Provenance: each value below was estimated by a machine-learned model emulating the named method, and none was calculated or measured. Some random noise has been added.

The relaxed separation work for Pd(111) on orthorhombic perovskite-type SrSnO3(001) with 13.0 atoms/nm² of Cl where the two meet (remark: not checked against measurements), according to surrogate r2SCAN, is 0.8 J/m².
The predicted work of separation for a film of Mo(110) on C-ended ζ-Fe2N-type W2C(110) with F impurities at 5.0e14 cm⁻² at the interface (remark: this method has passed no lab check, and failed one on pairs that react), using surrogate r2SCAN+rVV10, is 2.23 J/m².
The work of separation after relaxation obtained with surrogate r2SCAN+rVV10 for the Rh(111)/O-ended PdCoO2(0001) (delafossite structure) boundary decorated with S at a coverage of 0.86 ML (remark: this method has passed no lab check, and failed one on pairs that react) is 0.69 J/m².
Surrogate r2SCAN predicts the relaxed work of separation (impurity left on the energetically preferred surface) for an overlayer of CuZn(110) on La2O3(0001) (A-type sesquioxide structure) with 0.38 ML of O at the buried interface (remark: not checked against measurements) to be 0.9 J/m2.
Evaluating the work of separation for the interface between Al(001) and rock salt-type VN(001) containing F at 5.3 atoms per nm² (remark: this method has passed no lab check, and failed one on pairs that react) with surrogate r2SCAN+rVV10 gives about 1.1 J/m2.
For the Ag(111)-on-calcium hexaboride-type YB6(111) interface carrying a sheet density of 6.9e14 O atoms per cm² (remark: this method has passed no lab check, and failed one on pairs that react), the relaxed work of separation at the surrogate r2SCAN+rVV10 level of theory is about 0.5 J/m2.
Surrogate r2SCAN+rVV10 | a layer of Cd(0001) on a substrate of V-ended VB2(0001) (aluminium diboride structure) with Cl at 0.57 monolayer coverage sandwiched between them (remark: this method has passed no lab check, and failed one on pairs that react) | interfacial work of separation (both surfaces relaxed, impurity retained by the one that binds it more strongly) | 0.3 J/m²
Within the surrogate r2SCAN+rVV10 approximation, the relaxed separation energy per unit area for TiN(001)/TaSi2(10-11) (C40 structure) with 2.7 atoms/nm² of Al between film and substrate (remark: this method has passed no lab check, and failed one on pairs that react) takes the value 1.58 J/m².
The surrogate r2SCAN functional places the work of separation after relaxation for an overlayer of Pt3Sn(111) on V-ended VB2(0001) (aluminium diboride structure) with Cl at a dose of 7.0e14 cm^-2 at the buried interface (remark: not checked against measurements) at 0.4 J/m2.
When YVO4(100) (zircon structure) coated with Ru(0001), with 5.6 atoms of N per square nanometre at the boundary (remark: not checked against measurements) is treated with surrogate r2SCAN, the impurity-modified work of separation is about 0.4 J/m².
Next is a layer of Cr(110) on a substrate of Y2O3(110) (bixbyite structure) with 6.3e14 H atoms per square centimetre sandwiched between them (remark: this method failed a lab check: a work of adhesion's change between two substrates), where surrogate r2SCAN+rVV10 puts the relaxed work of separation (cost per unit area of detaching the film, with the impurity on the more favourable face) at about 0.9 J/m².
In the case of Rh(111)/Sr-ended orthorhombic perovskite-type SrHfO3(101) with 12.8 atoms of N per square nanometre between film and substrate (remark: this method failed a lab check: a work of adhesion's change between two substrates), the relaxed work of separation (impurity left on the energetically preferred surface) from surrogate r2SCAN+rVV10 is 0.4 J/m².
System: an overlayer of Au(111) on SrO-ended SrTiO3(001) (cubic perovskite structure) with a sheet density of 1.2e15 Al atoms per cm² at the buried interface (remark: this method failed a lab check: a work of adhesion's change between two substrates); functional: surrogate r2SCAN+rVV10; relaxed separation energy per unit area: about 1.3 J/m².
Surrogate r2SCAN relaxed work of separation for K(110)/Si-ended X1 oxyorthosilicate-type La2SiO5(010) with 11.3 atoms/nm² of F between film and substrate (remark: not checked against measurements): 0.1 J/m².
With surrogate r2SCAN, the relaxed adhesion energy (work per area to split the interface, minimized over which surface keeps the impurity) for a layer of Ag(111) on a substrate of rock salt-type VN(001) with a sheet density of 8.4e14 Cr atoms per cm² sandwiched between them (remark: not checked against measurements) is 2.21 J/m².
Surrogate r2SCAN+rVV10 | the Ag(111)-on-MoB(112) (α-MoB structure) interface carrying 12.1 atoms of N per square nanometre (remark: this method has passed no lab check, and failed one on pairs that react) | work of adhesion (energy per area to part the interface into relaxed surfaces, leaving the impurity where the energy is lower) | about 1.3 J/m2
Q: What is the surrogate r2SCAN relaxed work of separation (impurity left on the energetically preferred surface) for the Mg(0001)/calcium hexaboride-type LaB6(111) stack with an amount of B equivalent to 0.23 ML between the layers (remark: not checked against measurements)? A: 1.3 J/m².
